Learned estimates of DFT results (not calculations).

| Formula | Method | Remark | Hole barrier from the first layer into the second [eV] |
|---|---|---|---|
| AlAs0.875Sb0.125/Al0.875Ga0.125As on GaAs(110) | ML-HSE06 + spin-orbit coupling | this method failed a lab check | 0.24 |
| In0.8125Al0.1875P/Zn0.25Cd0.1875Mg0.5625Se on InP(110) | ML-HSE06 + spin-orbit coupling | this method failed a lab check | 0.89 |
| Si1−xGex (x = 0.625)/Si0.5Ge0.375Sn0.125 heterojunction, strained to Ge (001) | ML-HSE06 + spin-orbit coupling | this method failed a lab check | 0.01 |
| Al0.625Ga0.375As0.6875P0.3125/InxGa1−xP (x = 0.5) heterojunction, strained to GaAs0.5P0.5 (001) | ML-HSE06 + spin-orbit coupling | this method failed a lab check | -0.03 |
| AlSb/In0.25Al0.75As0.5Sb0.5 heterojunction, strained to InP (001) | ML-HSE06 + spin-orbit coupling | this method failed a lab check | 0.30 |
| Si/Si1−xGex (x = 0.25) heterojunction, strained to Si0.5Ge0.5 (001) | ML-HSE06 + spin-orbit coupling | this method failed a lab check | -0.12 |
| InxAl1−xN (x = 0.375)/AlxGa1−xN (x = 0.6875) heterojunction, strained to GaN (0001) | ML-HSE06 + spin-orbit coupling | this method failed a lab check | 0.47 |
| Zn0.9375Mg0.0625S0.25Te0.75/AlxGa1−xAs (x = 0.4375) heterojunction, strained to InP (110) | ML-HSE06 + spin-orbit coupling | this method failed a lab check | -0.18 |
| In0.0625Ga0.9375As0.625P0.375/InAs on GaSb(001) | ML-HSE06 + spin-orbit coupling | this method failed a lab check | 0.25 |
| InAs/In0.75Ga0.25As0.875Sb0.125 heterojunction, strained to ZnTe (001) | ML-HSE06 + spin-orbit coupling | this method failed a lab check | -0.14 |
| InxGa1−xAs (x = 0.5)/HgxMg1−xS (x = 0.4375) heterojunction, strained to InP (001) | ML-HSE06 + spin-orbit coupling | this method failed a lab check | 1.31 |
| AlxGa1−xAs (x = 0.8125)/AlxGa1−xAs (x = 0.375) heterojunction, strained to GaP0.9375Sb0.0625 (110) | ML-HSE06 + spin-orbit coupling | this method failed a lab check | -0.26 |
| AlAs1−xPx (x = 0.625)/In0.25Ga0.75As0.625P0.375 heterojunction, strained to GaAs (001) | ML-HSE06 + spin-orbit coupling | this method failed a lab check | -0.65 |
| InP/InxAl1−xAs (x = 0.5) heterojunction, strained to In0.25Al0.75As (001) | ML-HSE06 + spin-orbit coupling | this method failed a lab check | -0.18 |
| GaAs1−xSbx (x = 0.125)/ZnS1−xTex (x = 0.625) heterojunction, strained to GaAs (001) | ML-HSE06 + spin-orbit coupling | this method failed a lab check | 0.34 |
| In0.5Al0.0625Ga0.4375As/In0.9375Al0.0625As0.5P0.5 on InP(001) | ML-HSE06 + spin-orbit coupling | this method failed a lab check | 0.15 |
| AlxGa1−xN (x = 0.1875)/In0.0625Al0.875Ga0.0625N heterojunction, strained to GaN (0001) | ML-HSE06 + spin-orbit coupling | this method failed a lab check | 0.36 |
| GaAs1−xSbx (x = 0.6875)/AlAs1−xPx (x = 0.3125) heterojunction, strained to GaAs (001) | ML-HSE06 + spin-orbit coupling | this method failed a lab check | 1.57 |
| Si0.375Ge0.53125Sn0.09375/Si1−xGex (x = 0.5) heterojunction, strained to Ge (110) | ML-HSE06 + spin-orbit coupling | this method failed a lab check | 0.17 |
| In0.375Ga0.625As0.375Sb0.625/In0.375Al0.4375Ga0.1875Sb on GaSb(001) | ML-HSE06 + spin-orbit coupling | this method failed a lab check | -0.09 |
| In0.75Ga0.25As0.625Sb0.375/GaSb heterojunction, strained to Cd0.75Mg0.25Se (110) | ML-HSE06 + spin-orbit coupling | this method failed a lab check | -0.27 |
| InP0.4375Sb0.5625/In0.875Ga0.125As0.5625P0.4375 on Ge(110) | ML-HSE06 + spin-orbit coupling | this method failed a lab check | 0.82 |
| GaAs/InxAl1−xP (x = 0.25) heterojunction, strained to In0.5Ga0.5P (001) | ML-HSE06 + spin-orbit coupling | this method failed a lab check | 0.83 |
| Ga0.875Al0.125P/AlAs0.5625P0.4375 on InP(110) | ML-HSE06 + spin-orbit coupling | this method failed a lab check | 0.32 |
| AlAs1−xPx (x = 0.5)/Al0.8125Ga0.1875As0.375P0.625 heterojunction, strained to Al0.375Ga0.625P (001) | ML-HSE06 + spin-orbit coupling | this method failed a lab check | -0.03 |
| Si1−xGex (x = 0.65625)/Si heterojunction, strained to GaAs (110) | ML-HSE06 + spin-orbit coupling | this method failed a lab check | 0.37 |
| AlAs0.0625Sb0.9375/InSb on In0.375Ga0.625Sb(001) | ML-HSE06 + spin-orbit coupling | this method failed a lab check | -0.56 |
| Al0.0625Ga0.9375As0.4375Sb0.5625/MgS1−xSex (x = 0.9375) heterojunction, strained to InP (001) | ML-HSE06 + spin-orbit coupling | this method failed a lab check | 2.31 |
| Si1−xGex (x = 0.71875)/Si1−xGex (x = 0.0625) heterojunction, strained to Si0.5625Ge0.4375 (001) | ML-HSE06 + spin-orbit coupling | this method failed a lab check | 0.50 |
| AlxGa1−xSb (x = 0.6875)/InxGa1−xSb (x = 0.1875) heterojunction, strained to In0.0625Ga0.9375Sb (001) | ML-HSE06 + spin-orbit coupling | this method failed a lab check | -0.35 |
| Mg0.0625Cd0.0625Zn0.875O/InxGa1−xN (x = 0.1875) heterojunction, strained to ZnO (10−10) | ML-HSE06 + spin-orbit coupling | this method failed a lab check | -0.14 |
| Si0.46875Ge0.5Sn0.03125/In0.375Ga0.625As0.25P0.75 on Ge(110) | ML-HSE06 + spin-orbit coupling | this method failed a lab check | 0.55 |